Predictions of a model fitted to DFT for possibly hypothetical materials:

ML-DFT-r2SCAN run on non-crystalline indium-nitrogen (57 at.% In and 43 at.% N, density 2.188 g/cm³) (remark: a learned potential made the glass) finished: static dielectric constant = 18.8
ML-DFT-r2SCAN run on amorphous Ge13P9Se78 (remark: a learned potential made the glass) finished: static dielectric constant = 8.6
ML-DFT-r2SCAN run on non-crystalline Si35.5Al6.8O11N46.8 (remark: a learned potential made the glass) finished: static dielectric constant = 8.3
ML-DFT-r2SCAN run on amorphous Ge2S94Se4 (remark: a learned potential made the glass) finished: static dielectric constant = 4.67